Q: What does ML-G0W0 with spin-orbit coupling give for O6 Pb1 Ta1 Tl1 Zr1 in #31?
A: The predicted band gap is 3.39 eV.

Task: estimate the ML-HSE06 result for Ca1 Ga1 Ge1 O6 Y1 in #1.
Answer: predicted band gap 5.20 eV

Q: What does ML-HSE06 give for C14H13NO3S in #36?
A: The predicted band gap is 4.19 eV.

Task: estimate the ML-HSE06 result for Cu3 Ga3 Ir7 Rh3 Sb4 Zr7 in #146.
Answer: predicted band gap 1.05 eV

Q: What does ML-HSE06 give for La1 O2 Si3 in #164?
A: The predicted band gap is 1.31 eV.

Task: estimate the ML-HSE06 result for Ca1 Hf1 O6 Sn1 Sr1 in #15.
Answer: predicted band gap 5.63 eV

Task: estimate the ML-G0W0 with spin-orbit coupling result for Cs2 Cu1 S4 V1 in #78.
Answer: predicted band gap 2.61 eV

Task: estimate the ML-HSE06 result for As2 Ba1 Ca1 Mn4 Sb2 in #107.
Answer: predicted band gap 0.54 eV

Task: estimate the ML-HSE06 result for BiBaSe2 in Pnnm.
Answer: predicted band gap 0.00 eV

Q: What does ML-HSE06 give for C10H9Br2N3O5 in #2?
A: The predicted band gap is 3.20 eV.

Q: What does ML-HSE06 give for Br1 Cl1 P2 Sr4 in #10?
A: The predicted band gap is 2.12 eV.

Q: What does ML-HSE06 give for Ag2SiSe3 in P21/c?
A: The predicted band gap is 1.78 eV.

Q: What does ML-HSE06 give for Ag1 Cu3 O2 in #214?
A: The predicted band gap is 1.77 eV.

Q: What does ML-HSE06+D3 give for Co1 Sb1 Te2 in #71?
A: The predicted band gap is 0.00 eV.

Task: estimate the ML-HSE06 result for Hf1 O8 Ta1 Zn2 in #62.
Answer: predicted band gap 0.21 eV

Q: What does ML-HSE06 give for Sb10 Se3 in #166?
A: The predicted band gap is 0.00 eV.

Task: estimate the ML-HSE06 result for Al2 Ca2 Fe1 O6 in #12.
Answer: predicted band gap 3.35 eV

Q: What does ML-HSE06 give for Ge3 Pd1 Y4 in #8?
A: The predicted band gap is 0.00 eV.

Q: What does ML-GW (G0W0@r²SCAN) give for O8 P2 Sb1 Tl1 in #147?
A: The predicted band gap is 5.87 eV.

Q: What does ML-HSE06 give for B3 La2 O15 Si3 Y1 in #2?
A: The predicted band gap is 7.25 eV.

Q: What does ML-HSE06 give for Ca1 Pb1 Te2 in #42?
A: The predicted band gap is 1.66 eV.

Q: What does ML-HSE06 give for Ge2 Li4 O8 S1 in #14?
A: The predicted band gap is 5.54 eV.

Q: What does ML-HSE06 give for As1 N1 Sr2 Zn1 in #11?
A: The predicted band gap is 1.48 eV.

Task: estimate the ML-HSE06 result for Ga1 O8 Se4 Tm7 in #70 (remark: 4f levels left out).
Answer: predicted band gap 2.82 eV